Estimates, from a fitted model

ML-estimated Debye temperature θ_D [K]
Al20LaPt2 420
Ti0.24La2.76B6Ru8 346
Pb7Pt2Si 137
DySi2Ru3 421
Ca0.8Cd0.2 225
Ce0.9La0.1Ru2Si2 335
BeSbH4NO4 335
CNi2Si2Y 463